CsLiHgO2 (111) surface [P4/nmm, tetragonal]
functional: ML-r2SCAN
E_surf: 0.26 J/m2

TmScOs4 (10-10) surface [P63mc, hexagonal]
functional: ML-r2SCAN
E_surf: 2.49 J/m2

LiBaYTe3 (130) surface [Cmcm, orthorhombic]
functional: ML-r2SCAN
E_surf: 0.36 J/m2

Ca2SrCu (001) surface [Cmcm, orthorhombic]
functional: ML-r2SCAN
E_surf: 0.48 J/m2

LiGa2PtO6 (011) surface [P21/c, monoclinic]
functional: ML-r2SCAN
E_surf: 1.10 J/m2

MgB2O4 (100) surface [Pnma, orthorhombic]
functional: ML-r2SCAN
E_surf: 0.88 J/m2

Nb2Si2O8(SO4) [Cc, monoclinic], (101) surface
functional: ML-r2SCAN
E_surf: 1.00 J/m2

WC (10-11) surface [P-6m2, hexagonal]
functional: ML-r2SCAN
E_surf: 3.67 J/m2